Calculated results with some random noise added

Crystal	Symmetry	Case	Functional	Transition level above valence band (0/-1) [eV]
monoclinic HfO2	P21/c	Ca on Hf's site next to a vacancy of O	approximate HSE06 hybrid DFT	4.31